| Crystal | Symmetry | Case | Functional | Remark | Result |
|---|---|---|---|---|---|
| NbAl3 on Ge(110) | - | - | ML-r²SCAN | - | interface energy 1.24 J/m² |
| Mg₁₃Ga₂ | P1̄ | (1 0 0)-oriented surface | ML-RPBE | - | adsorption energy of OH by RPBE -1.54 eV |
| AuSi₂ | Fm3̄m | - | ML-r²SCAN | without LO-TO splitting | top optical phonon 290 cm⁻¹ |
| La₈Cr₂Sr₃ | C2/m | - | ML-r²SCAN | - | energy of formation 0.12 eV per atom |
| crystalline Ru₃Ti electrode on amorphous alumina, with 4.5 O/nm² at the interface | - | - | ML-r²SCAN | a learned potential made the glass | unrelaxed work of separation 2.49 J/m² |
| F-43m CdTe(111)B on P-3m1 PtS2(0001) | - | - | ML-r2SCAN+rVV10 | this method failed a lab check | work of separation 0.31 J/m² |
| Rb₃U₉Tl₆GeS₂₅ | R3m | - | ML-r2SCAN+rVV10 | - | energy of formation -1.38 eV per atom |
| Zn₂SeO | P4̄m2 | O and Se on each other's sites, charge: 0 | ML-r²SCAN | - | energy to exchange two nearby atoms -0.01 eV |
| scandium monogermanide in contact with aluminum nitride (0001) | - | - | ML-r2SCAN with HSE06 band edges | this method failed a lab check | electron barrier 2.25 eV |
| CaCd2ZnTe4 | I-4 | (112) surface | ML-r2SCAN+rVV10 | - | surface energy 0.42 J/m² |
| LaIrSn₂ | Immm | (0 1 0)-oriented surface | ML-RPBE | - | adsorption energy of CH3 by RPBE 0.67 eV |
| yttrium sesquicarbide (100) (I4̄3d)/zinc sulfide (100) (F4̄3m) interface, fit 2 | - | - | ML-r2SCAN+rVV10 with HSE06 band edges | this method failed a lab check | electron barrier 1.27 eV |
| Ba3MgNb2O9 | P-3m1 | Ti on Mg's site, in the growth that favours it most | ML-r2SCAN with HSE06 band edges | further charges may be stable | formation energy with Fermi level in mid gap -2.72 eV |
| Ba0.5Sr0.5ZrO3/SrTiO3 on LaInO3(001) | - | - | an ML model of a dielectric-dependent hybrid+SOC | this method failed a lab check | electron barrier from the first layer into the second -1.55 eV |
| Zn₂Be₁₁S₁₂ | R3m | - | ML-r2SCAN and r2SCAN+rVV10 | - | static permittivity 8.0 |
| ScHfPt4Al2 | P-6m2 | - | ML-r²SCAN | - | bulk modulus 178 GPa |
| lanthanum indate/Ba₀.₅Sr₀.₅HfO₃ interface, (001) orientation, at the in-plane lattice constant of SrHf₀.₅Ge₀.₅O₃ | - | - | an ML model of a dielectric-dependent hybrid+SOC | this method failed a lab check | hole barrier from the first layer into the second 0.67 eV |
| amorphous Ge37Te45Se18 | - | - | an ML model of a learned potential | - | density 5.01 g/cm³ |
| AgVNiO₄ | Pnma | (0 0 1)-oriented surface | ML-r²SCAN | - | surface energy 0.77 J/m² |
| SnNiIr | Imma | (2 1 1)-oriented surface | ML-r²SCAN | - | work function 4.69 eV |
| La₃IrGe₂ | Pnma | - | ML-HSE | - | predicted band gap 0.00 eV |
| CaIr2Ge2 | P4/nmm | (103) surface | ML-r²SCAN | - | work function 4.16 eV |
| Pb₂CaNi₃F₁₂ | R3̄m | - | ML-r2SCAN+U | - | mean electron mass 3.0 electron masses |
| Ba2GeP2 | P21/c | (001) surface, from the bulk band edges | ML-HSE | - | ionization potential 3.21 eV |